Estimated by a model fitted to DFT

[ML-r2SCAN+rVV10] orthorhombic Sc2Se3(001) covered by monoclinic Ti8Se3(001) (remark: this method failed a lab check: work of separation): work of separation = 1.44 J/m2